Surrogate-model predictions

Crystal & Space group & System & Theory & Remark & Result \\
\hline
molybdenite (MoS$_2$) & P6$_3$/mmc & $\mathrm{Ge_{Mo}}$-$\mathrm{As_{Mo}}$ & ML-HSE & shallow levels aren't counted & acceptor ionization energy (-1/0) 0.16 eV \\
CaF2 & Fm-3m & Cu on Ca's site next to interstitial Na & estimated HSE & shallow levels aren't counted & (-2/0) transition level above the valence band 8.29 eV \\